| formula | symmetry | case | functional | remark | result |
|---|---|---|---|---|---|
| CaPm2MgHg2 | Pmn2_1, #31 | - | ML-r²SCAN | - | interband imaginary permittivity ε″ at 2 eV 16.8 |
| Fe4Co9S3O24 | C2, #5 | - | ML-r²SCAN+U | - | predicted SOC-corrected band gap 1.68 eV |
| SbIr5Sn2 | Immm, #71 | - | ML-r²SCAN | - | total density of states (TDOS) at EF 0.550 per eV per atom |
| C8H8O4S | C2/m, #12 | - | ML-r²SCAN+SOC | - | spin-splitting parameter α of the conduction band 0.0000 eV Å |
| film of RbNdS2(10-11) on K2PtCl4(111), lattice match 2 | - | - | ML-r²SCAN+rVV10 | - | minimum distance across the interface d_min 2.87 Å |
| ordered MgSiAs1.5P0.5 | C2, #5 | O_P center | ML-HSE06 | further charges may be stable | (+/0) defect level below the bottom of the conduction band 0.94 eV |
| Pt(111) coating on Sn-terminated Zr2SnC(0001) (211 MAX structure) | - | - | ML-r²SCAN+rVV10 | - | interlayer distance at the interface 2.28 Å |
| CsMn4Cl9 | I41/a | - | ML-r²SCAN+U+rVV10 | - | mass-specific isochoric heat capacity at 298 K 0.498 kJ/(kg K) |
| BiScTe3 | P21/m | - | ML-r²SCAN+rVV10 | - | predicted derivative of the smallest direct gap with respect to ln V 1.49 eV |
| Y11CrF36 | P1 | - | ML-r²SCAN | - | F_vib(298 K) 21 meV atom⁻¹ |
| C4H6Cl2O6 | P-1, #2 | - | ML-r²SCAN+rVV10 | - | mdh* 11.8 m0 |
| Ca5Y2SnAs2Se5O | P4_2/nnm, #134 | - | ML-r²SCAN+rVV10 | - | E-modulus 98 GPa |